# Learned estimates of DFT results for real and hypothetical materials

ML-r²SCAN predicts that Sr2Zn11Ge2Pd5 [Cmcm, No. 63] has an absorptive part ε2 of the complex permittivity for 633 nm light of 19.

ML-r²SCAN gives Sr2Co2P2N [C2/m, No. 12] a 33 component of the elastic stiffness tensor in Voigt notation of 117 GPa.

ML-DD-RSH-CAM gives H_i in LuNbS4 [C2/c, No. 15] (remark: further charges may be stable) a transition level ε(+/0) measured down from the CBM of 0.3 eV.

ML-r²SCAN predicts that Ca3Y3Ni5IrPd4 [I4mm] has a best-axis ρλ of 21 ×10⁻¹⁶ Ω m².